Surrogate-model predictions

compound; symmetry; case; functional; remark; result
polar orthorhombic hafnium oxide; Pca2_1; Si substitutional on Hf paired with interstitial N; ML-predicted HSE06; shallow levels aren't counted; transition level above valence band (+2/+1) 2.23 eV
monoclinic gallium oxide; -; P substitutional on Ga paired with interstitial Cl; estimated HSE06; -; binding energy (positive if they attract) (between neutral defects) 1.22 eV
4H-silicon carbide; P6_3mc; F substitutional on C paired with a Ge substitutional on C; estimated HSE06; -; binding energy (positive if they attract) (F_C(-1) + Ge_C(0) → F_C–Ge_C(-1)) 1.2 eV
theta-alumina; -; B substitutional on Al paired with interstitial Mn; surrogate HSE06; shallow levels aren't counted; transition level above valence band (0/-1) 6.21 eV
monoclinic zirconia; -; Cl substitutional on O paired with an In substitutional on Zr; estimated HSE06; -; binding energy (positive if they attract) (Fermi level at the conduction band's bottom) 0.9 eV
rutile tin dioxide; -; Lu substitutional on Sn paired with a Nb substitutional on Sn; surrogate HSE06; -; binding energy (positive if they attract) (Lu_Sn(0) + Nb_Sn(+1) → Lu_Sn–Nb_Sn(+1)) 0.45 eV
wurtzite GaN; P63mc; Cd on Ga's site next to Ta on Ga's site; ML-HSE06; -; binding energy (positive if they attract) (Fermi level at the conduction band's bottom) 0.47 eV